LaRuPb2N (Pm) / ML-vdW-DF-cx / predicted band-gap energy 0.00 eV
a-Mg0.47Zr0.42Hf0.11O1.53 / ML-r2SCAN+rVV10 (remark: a learned potential made the glass) / Young's modulus (Y) 137 GPa